Within ML-r2SCAN+rVV10 with HSE06 band edges, a Cl dopant on a Se site ($\mathrm{Cl_{Se}}$) in BaSe$_2$ (#15) (remark: further charges may be stable) is found to have a (+/0) donor level above the valence band of 0.7 eV.